Surrogate-model predictions

crystal & theory & remark & separation work [J/m2] \\
\hline
film of Ag(111) on cubic CdS(100) & ML-estimated r2SCAN+rVV10 & this method failed a lab check: work of separation & 0.86 \\